Predictions of a model fitted to DFT (not calculations):

Compound & Space group & Case & Functional & Remark & Acceptor level (-/0) above E$_{v}$ [eV] \\
\hline
Ca5Ga6O14 & Cmc21 & Mg on Ga's site & ML-r2SCAN with HSE06 band edges & further charges may be stable & 1.39 \\
monoclinic Po$_{2}$Te & C2 & Te-on-Po antisite & ML-r2SCAN+rVV10 with HSE06 band edges & further charges may be stable & 0.58 \\
hexagonal tungsten(IV) selenide & P6$_{3}$/mmc & N substituting for Se & ML-r2SCAN+rVV10 with HSE06 band edges & further charges may be stable & 0.28 \\
triclinic ZrCaGeO$_{5}$ & P$\bar{1}$ & Be substituting for Ge & ML-DFT-HSE06 & further charges may be stable & 1.59 \\
orthorhombic strontium orthogermanate & Fddd & F substituting for O & ML-r2SCAN with HSE06 band edges & further charges may be stable & 3.92 \\
CsAgBr2 & P4/nmm & interstitial Br & ML-r2SCAN+rVV10 with HSE06 band edges & further charges may be stable & 0.99 \\
SmZn3P3 & P63/mmc & Pt on Sm's site & ML-DFT-HSE06 & further charges may be stable; 4f levels left out & 0.14 \\
monoclinic HgAg$_{2}$SiS$_{2}$Se$_{2}$ & C2 & missing Se atom & ML-DD-RSH-CAM & further charges may be stable & 1.38 \\
monoclinic AlCa$_{2}$GeP & P2$_{1}$/m & Li substituting for Ca & ML-DFT-HSE06 & further charges may be stable & 0.00 \\
tetragonal CdBeSi$_{2}$P$_{4}$ & I$\bar{4}$ & Li substituting for Cd & ML-DD-RSH-CAM & further charges may be stable & 0.07 \\
orthorhombic Mg$_{3}$B$_{2}$Se$_{6}$ & Pnnm & N substituting for Se & ML-r2SCAN with HSE06 band edges & further charges may be stable & 0.55 \\
triclinic Ag$_{2}$GeO$_{2}$S & P$\bar{1}$ & N substituting for Ge & ML-r2SCAN+rVV10 with HSE06 band edges & further charges may be stable & 1.04 \\